Machine-learning estimates, not calculations

compound	functional	remark	work of separation [J m-2]
TiAl (101) on YTaO₄ (010) (M′-fergusonite structure)	ML-estimated r²SCAN+rVV10	this method failed a lab check: a work of adhesion's change between two substrates	1.43
tetragonal Sn (100)/tetragonal CoPt (100) interface	ML-estimated r²SCAN+rVV10	-	3.36